ML-r²SCAN+U gives SrGdZnTaO6 in Pc a minimum lattice thermal conductivity of 1.19 W/(m K).

ML-r2SCAN meta-GGA predicts that LaIn2Bi in P4/mmm has an absorption of a small sphere in water (700 to 1350 nm) of 3.11 μm²/μm³.

ML-r²SCAN+rVV10 with HSE06 band edges predicts that terbium arsenate (110) grown on magnesium silicide (111) (remark: 4f levels left out) has a conduction offset (film less substrate) of 0.46 eV.

ML-r²SCAN+U and HSE06 predicts that Fe2GeSb2PtO12 in P42nm has a largest harvesting figure of 0.08 GPa.

ML-r2SCAN meta-GGA gives Ti16Zn7Ga7ReSi in P4/mmm an elastic constant (C33) of 177 GPa.

ML-r2SCAN meta-GGA predicts that Ni6SnSb in P-6m2 has a resistivity times mean free path along best axis of 8.0 ×10⁻¹⁶ Ω m².

ML-r2SCAN meta-GGA predicts that CaY2Ag9 in R-3m has a Debye temperature of 212 K.

ML-r2SCAN meta-GGA predicts that Te2Ir2Al in P3m1 has a highest plasma frequency of 4.99 eV.